These calculated values have been blurred a little, so none is exact

formula & case & functional & remark & (+2/+1) level measured from the valence band maximum [eV] \\
\hline
alpha-quartz SiO2 & S atom occupying an O site beside C replacing an O atom & approximate HSE06 & the host may rearrange around C_O–S_O(+2) & 2.5 \\